Approximate values: calculated results with some random noise added.

Turning to H as an interstitial at the interface of AlAs on GaAs(001) (1.56×10¹⁴ per cm²) (remark: a nearly equal site gives another shift), the approximate DFT (r2SCAN) change in the band offsets of AlAs relative to GaAs amounts to about -0.1 eV.
Within the approximate DFT (r2SCAN) approximation, the energy of segregation to the interface from within InP for carbon substituted for arsenic or phosphorus at the interface between In₀.₅Al₀.₅As and the InP(001) substrate (0.72×10¹⁴ per cm²) takes the value about -0.37 eV.
The short answer is that the approximate DFT (r2SCAN) unrelaxed interfacial separation energy per unit area for crystalline WN on amorphous ZrO2 (remark: a learned potential made the glass) is about 2.3 J/m².
Checked the approximate HSE06 + SOC ΔSBH for electrons for B for Si in plane 4 (site 1, with 4 Si as neighbours) at a contact of amorphous Ti0.50Si0.50 on Si, sample 5 and got 0.6 eV.
For the binding energy (Ge_La⁻ + Ge_La⁻ ⇌ (Ge_La–Ge_La)²⁻, positive if bound) of the Ge-Ge pair (Ge_La–Ge_La) in hexagonal La₂O₃, approximate hybrid DFT (HSE06) yields 0.4 eV.
With approximate DFT (r2SCAN), the migration energy barrier along the [0 1 0] direction for diffusion of interstitial W in β-Ga₂O₃ (#12, charge state +6) (remark: r2SCAN's barrier changed by +0.30 eV from the smaller supercell to the larger, so it may not be converged in the cell's size; The r2SCAN search in 90 sites also met a path whose top is at only about 1.7 eV) is about 1.88 eV.
We report the approximate HSE06 + SOC valence band offset Ev(Al₀.₁₈₇₅Ga₀.₈₁₂₅As₀.₃₇₅Sb₀.₆₂₅) − Ev(GaSb) for the Al₀.₁₈₇₅Ga₀.₈₁₂₅As₀.₃₇₅Sb₀.₆₂₅/GaSb interface, coherently strained to (001)-oriented GaSb as about 0.12 eV.
With exchange and correlation described by approximate hybrid DFT (HSE06), the binding energy (neutral pair from neutral constituents, positive if bound) for the As-Al pair (As_Si–Al_Si) in 4H-SiC is 3.32 eV.
We report the approximate DFT (r2SCAN) GB segregation energy at the energetically preferred site for the Al host with Cd solute at T = 500 K as -0.88 eV.
When the S-Fe pair (S_O–Fe_Ga) in β-Ga₂O₃ is treated with approximate PBE0, the binding energy (Fe_Ga⁻ + S_O⁰ ⇌ (Fe_Ga–S_O)⁻, positive if bound) is -0.23 eV.
[approximate hybrid DFT (HSE06)] The transition level ε(0/-) measured from the VBM for the vacancy-O pair (V_W–O_S) in tungstenite (WS₂) (#194) is 0.26 eV.
Estimated ΔSBH for electrons for the a-Ti₀.₅₀Si₀.₅₀/Si contact with Si-site Se in the film (wide sample #3, site #2, neighbors 4 × Ti, 2 × Si) (approximate r2SCAN (VASP, relaxed)): about 0.0 eV.
The entry for the N-C pair (N_O–C_Si) in alpha-quartz SiO₂ records the approximate DFT (r2SCAN) energy of the lowest-lying structure found with net charge -1 and pair distance 3.53 Å, referenced to the closest pair as about 0.39 eV.
Q: What is the approximate DFT (r2SCAN) transition level ε(-/3-) measured from the VBM for the vacancy-Li pair (V_O–Li_Be) in wurtzite BeO (#186) (remark: Li_Be–v_O(-3) is lower with its parts further apart)? A: 8.3 eV.
We consider the Al₀.₈₁₂₅In₀.₁₈₇₅P/AlP₀.₀₆₂₅As₀.₉₃₇₅ interface, coherently strained to (001)-oriented GaAs, for which the approximate HSE06 + SOC conduction band offset Ec(AlAs₀.₉₃₇₅P₀.₀₆₂₅) − Ec(In₀.₁₈₇₅Al₀.₈₁₂₅P) is 0.3 eV.
The approximate DFT (r2SCAN) data give the change in the band offsets of In₀.₅Al₀.₅As relative to InP for gallium substituted for aluminum or indium at the interface between In₀.₅Al₀.₅As and the InP(001) substrate (1.43×10¹⁴ per cm²) as 0.00 eV.
Result for a film of a-Sc₀.₉Ba₀.₁O₁.₄₅ on GaN (remark: a learned potential made the glass; this method failed a lab check: barrier for electrons), approximate r2SCAN with hybrid band edges level, ΔEc (Sc₀.₉Ba₀.₁O₁.₄₅ relative to GaN): about 1.99 eV.
